Surrogate-model predictions

At the surrogate r2SCAN+rVV10 level, FePd(001) covered by Ir3Ge7(100) shows an ideal work of separation of 3.55 J m⁻². At the surrogate r2SCAN+rVV10 level, Ir(110) covered by CoGa(110) shows an ideal work of separation of 4.86 J m⁻². According to surrogate r2SCAN+rVV10, Fm-3m HoTe(100) on Pnma AlO2H(100) (remark: this method failed a lab check: work of separation) has an ideal work of separation of 0.69 J m⁻². At the surrogate r2SCAN+rVV10 level, P213 RhSi(110) on P-6m2 GaSe(0001) (remark: this method failed a lab check: work of separation) shows an ideal work of separation of 0.32 J m⁻². According to surrogate r2SCAN+rVV10, LiBr(110) covered by MgCl2(0001) has an ideal work of separation of 0.15 J m⁻². According to surrogate r2SCAN+rVV10, P4/mmm CuAu(001) on Fm-3m TiN(100) has an ideal work of separation of 2.69 J m⁻². At the surrogate r2SCAN+rVV10 level, CoF2(101) covered by TiGa3(101) (remark: this method failed a lab check: work of separation) shows an ideal work of separation of 1.34 J m⁻². At the surrogate r2SCAN+rVV10 level, Al5C3N(0001) covered by Pa(110) (remark: this method failed a lab check: work of separation) shows an ideal work of separation of 2.49 J m⁻².